Surrogate-model predictions

ML-HSE06 predicts that the Mo_Ga-P_Ga pair in monoclinic Ga2O3 has a charge-conserving binding energy for Mo_Ga(0) + P_Ga(0) → Mo_Ga–P_Ga(0) of 0.24 eV.